Estimated by a model fitted to DFT

| Formula | Method | Remark | Work of separation [J/m²] |
|---|---|---|---|
| CuZn(110)/MoO2(100) (tugarinovite type) | surrogate r2SCAN+rVV10 | this method has passed no lab check, and failed one on pairs that react | 1.39 |
| tetragonal K2PdCl4(111) covered by cubic Fe(110) | surrogate r2SCAN+rVV10 | this method failed a lab check: work of separation | 1.18 |
| CsCl-type HoRh(110) covered by orthorhombic HfSi2(010) | surrogate r2SCAN+rVV10 | - | 3.56 |
| hexagonal PdTe(10-10) covered by fcc Cu(100) | surrogate r2SCAN+rVV10 | - | 1.84 |